Predictions of a model fitted to DFT for real and hypothetical materials (not simulated directly).

| formula | method | result |
|---|---|---|
| tetragonal CdAs₂(100)/tetragonal Ba₃TiS₅(001) heterostructure | ML-r2SCAN+rVV10 with HSE06 band edges | valence band offset (CdAs₂ relative to Ba₃TiS₅) 0.57 eV |
| monoclinic PbTi₃O₇(001)/rhombohedral ZnGeO₃(0001) heterostructure | ML-r2SCAN+rVV10 with HSE06 band edges | valence band offset (PbTi₃O₇ relative to ZnGeO₃) 1.07 eV |
| R3c Ag3AsSe3(11-20) on P63/mmc WSe2(0001) | ML-r2SCAN+rVV10 with HSE06 band edges | valence band offset (Ag₃AsSe₃ relative to WSe₂) 0.52 eV |
| rutile-type CoF₂(100)/cubic RbCl(110) heterostructure | ML-r2SCAN+rVV10 with HSE06 band edges | valence band offset (CoF₂ relative to RbCl) 0.62 eV |